Machine-learning estimates, not calculations

{"compound": "Ag(111) on Sr-ended SrMoO3(001) (cubic perovskite structure)", "method": "ML-estimated r2SCAN+rVV10", "remark": "this method has passed no lab check, and failed one on pairs that react", "work of separation [J/m2]": 1.1}
{"compound": "Na (110)–NbSi₂ (0001) interface", "method": "ML-estimated r2SCAN+rVV10", "remark": "this method has passed no lab check, and failed one on pairs that react", "work of separation [J/m2]": 1.2}